Estimates for ideal, clean interfaces

surrogate r²SCAN+rVV10 gives P-3m1 CaO2H2(0001) on Fm-3m PbS(100) a work of separation of 0.34 J/m². surrogate r²SCAN+rVV10 gives Fd-3m CoCr2O4(110) on Fm-3m Mg2Sn(110) a work of separation of 1.74 J/m². surrogate r²SCAN+rVV10 predicts that Pm-3n Mo3Ga(111) on P63/m Nb3Se4(11-20) has a work of separation of 2.19 J/m². surrogate r²SCAN+rVV10 predicts that a Nb5N6(0001) (P63/mcm)/YPt2(111) (Fd-3m) junction has a work of separation of 4.02 J/m². surrogate r²SCAN+rVV10 gives a Nb3Pt(111) (Pm-3n)/Rb2PtS2(011) (Immm) junction (remark: this method failed a lab check: work of separation) a work of separation of 1.37 J/m². surrogate r²SCAN+rVV10 predicts that Im-3m W(100) on P42/mmc PtS(001) (remark: this method failed a lab check: work of separation) has a work of separation of 3.99 J/m². surrogate r²SCAN+rVV10 gives Fm-3m PbSe(110) on C2/m Ga2O3(100) a work of separation of 0.45 J/m². surrogate r²SCAN+rVV10 predicts that a TiSi(110) (Pnma)/ZrO2(100) (Pca21) junction (remark: this method failed a lab check: work of separation) has a work of separation of 1.4 J/m². surrogate r²SCAN+rVV10 predicts that a ZrIr3(111) (Pm-3m)/TiSb2(110) (I4/mcm) junction has a work of separation of 3.57 J/m². surrogate r²SCAN+rVV10 predicts that a CuAlO2(01-12) (R-3m)/SrSnO3(001) (Pnma) junction has a work of separation of 1.65 J/m². surrogate r²SCAN+rVV10 gives a FeNi(100) (P4/mmm)/ScPt(110) (Pm-3m) junction a work of separation of 3.14 J/m². surrogate r²SCAN+rVV10 gives P-3m1 Tm2O2S(0001) on I41/amd YVO4(100) a work of separation of 0.94 J/m².